CaAl<sub>2</sub>O<sub>4</sub> (calcium monoaluminate) (Cm) / ML-r2SCAN meta-GGA / CBM effective mass 0.5 m0